{"compound": "Si0.4375Ge0.5625/AlAs on InSb(001)", "method": "ML-HSE06 + SOC", "remark": "this method failed a lab check", "hole barrier from the first layer into the second [eV]": 0.69}
{"compound": "Si/Cd₀.₆₂₅Zn₀.₃₇₅S heterojunction on Ge(110)", "method": "ML-HSE06 + SOC", "remark": "this method failed a lab check", "hole barrier from the first layer into the second [eV]": 1.42}
{"compound": "Cd₀.₈₁₂₅Zn₀.₁₈₇₅Se/Hg₀.₃₁₂₅Mg₀.₆₈₇₅S₀.₆₂₅Te₀.₃₇₅ heterojunction on InP(001)", "method": "ML-HSE06 + SOC", "remark": "this method failed a lab check", "hole barrier from the first layer into the second [eV]": -0.22}
{"compound": "Al0.875Ga0.125As/Al0.6875Ga0.3125P on GaAs(001)", "method": "ML-HSE06 + SOC", "remark": "this method failed a lab check", "hole barrier from the first layer into the second [eV]": 0.22}
{"compound": "Si0.71875Ge0.28125/Si0.25Ge0.75 on Ge(110)", "method": "ML-HSE06 + SOC", "remark": "this method failed a lab check", "hole barrier from the first layer into the second [eV]": -0.26}
{"compound": "GaSb₀.₃₁₂₅As₀.₆₈₇₅/Al₀.₇₅Ga₀.₂₅As₀.₃₇₅Sb₀.₆₂₅ heterojunction on InP(001)", "method": "ML-HSE06 + SOC", "remark": "this method failed a lab check", "hole barrier from the first layer into the second [eV]": 0.15}
{"compound": "GaSb₀.₈₇₅As₀.₁₂₅/GaSb₀.₆₈₇₅As₀.₃₁₂₅ heterojunction on InP(001)", "method": "ML-HSE06 + SOC", "remark": "this method failed a lab check", "hole barrier from the first layer into the second [eV]": 0.17}
{"compound": "Al₀.₆₈₇₅In₀.₃₁₂₅As/Al₀.₆₂₅In₀.₃₇₅As heterojunction on GaSb(001)", "method": "ML-HSE06 + SOC", "remark": "this method failed a lab check", "hole barrier from the first layer into the second [eV]": -0.01}